Estimates, from a fitted model

# ML-estimated Young's modulus [GPa]; ML-estimated heat of formation [eV/atom]
Zr1.31Mn1.69 (space group P63/mmc), 153 -0.22
Hf0.2W0.8C, 508 -0.31
Sr4GeO6, 117 -2.91
Ta2SnC, 222 -0.45
Sr5V2O10, 95 -3.06
WSb2, 169 0.06
Hf0.59V0.41C, 440 -0.83
ZrBr2, 51 -1.54
Ba3SbH3C2N11, 41.4 -0.43
Tb2.47Ca2.53Ge4, 102 -0.85
LiLaGe, 81 -0.73
HfZrWTiVC5 (space group Fm-3m), 435 -0.73
Cr3.58Pt2.42, 245 -0.22
Fe3.7Ge0.3N0.86, 168 -0.08
Fe0.99Ni0.01 (space group Im-3m), 203 0.00
TmPS4, 51 -1.18
GaTlGeO4, 64 -1.81
MgAg2, 64 -0.15
PrPt2B2N, 220 -0.85
HfNiBi, 131 -0.41
Cs2CS, 13.4 -0.73
Sc0.15Hf0.85C0.96 (space group Fm-3m), 418 -1.05
Se4NbO4N, 43.6 -0.88
Ta0.33Fe0.335Si0.0201Al0.3149 (space group P6_3/mmc), 260 -0.35